Estimates, from a fitted model

# ML-estimated Debye temperature Θ_D [kelvin]; ML-estimated volume per atom V₀ [Å³]; ML-estimated energy of formation [eV/atom]; ML-estimated bulk modulus [gigapascals]
CrEr3O6S3W, 350 14.32 -2.74 128
Zn2Co3P2O2 (I4/mmm, #139), 360 11.77 -0.95 127
Ti0.48Nb0.52, 230 17.72 -0.04 131
Ba3Ga2Cu7Sn3Se16, 220 25.1 -0.80 46.2
SrFeCo2P3, 410 15.58 -0.73 98
NdSi3Mo (P63/mmc, #194), 390 17.31 -0.62 122
SrZr0.95Ti0.05O3 (R3m, #160), 540 13.67 -3.65 152
CuSb2, 240 22.9 -0.03 71
HgGa3N (Pm-3m, #221), 220 16.78 -0.01 78
Si3Re2Ru3, 380 13.17 -0.43 272
SmAlIr, 230 19.57 -0.87 118
ZrHfP, 340 18.37 -1.22 142
SmZnMg, 250 23.7 -0.31 50
P2/c YN3O6, 290 13.32 -1.09 31.7
Fe(PS2)2, 280 19.85 -0.36 30.3
Mg3SnGe2N6, 590 12.39 -0.70 147